GdAlO3(100)/BaS(100) heterostructure | ML-r2SCAN+rVV10 with HSE06 band edges (remark: 4f levels left out) | barrier height for holes going from GdAlO3 to BaS -2.0 eV